Estimated by a model fitted to DFT

[ML-estimated r2SCAN+rVV10] bcc Ta(111)/tetragonal TiAl(001) interface: ideal work of separation (W_sep) = 4.2 J m⁻²
[ML-estimated r2SCAN+rVV10] tetragonal BaTiO3(100)/rock-salt LiH(100) interface: ideal work of separation (W_sep) = 1.6 J m⁻²
[ML-estimated r2SCAN+rVV10] P-6m2 WC(11-20) on F-43m CuBr(110) (remark: this method failed a lab check: work of separation): ideal work of separation (W_sep) = 1.7 J m⁻²
[ML-estimated r2SCAN+rVV10] tetragonal Hf3Si2(100)/tetragonal Nb5Te4(110) interface: ideal work of separation (W_sep) = 2.5 J m⁻²